{"compound": "Ge5SnO6", "space_group": "C2/m", "system": "vacancy-mediated oxygen self-diffusion, ion charge: -2, path: the easiest", "method": "ML-HSE06 on a learned potential's paths", "migration barrier [eV]": 0.8}